crystal	space group	system	functional	remark	result
KCa₂Tl₂WSeF₈	C2/c	-	ML-DFT-HSE06	-	estimated band gap 2.0 eV
Pm-3m RuAl(100) on Fm-3m Cu(110), fit 2	-	-	ML-r2SCAN+rVV10	this method failed a lab check	W_sep 4.5 J/m^2
C6H10N8S2	C2/c	-	ML-r2SCAN+rVV10	-	hole effective mass 7 m₀
BaGa₂Te₄	I4/mmm	-	ML-DD-r2SCANH with spin-orbit coupling	-	estimated band gap 1.0 eV
Sb₂₅Te₄₃Se₃₂ glass	-	-	ML-r2SCAN with HSE06's shift	a learned potential made the glass; this method failed a lab check	estimated Tauc gap 0.7 eV
Cd3ZnSe4	Pmn21	(010) surface, from the bulk band edges	ML-DFT-HSE06	-	ionization potential 6.3 eV
Mg4As2S	P63/mmc	interstitial H	an ML model of the study of a defect (r2SCAN, against HSE06's band edges)	further charges may be stable	ΔE_f of the defect at midgap under optimal growth conditions for its formation 1.5 eV
Ge₄₃As₂₃S₃₄ glass	-	-	ML-DFT-r2SCAN	a learned potential made the glass	static relative permittivity 18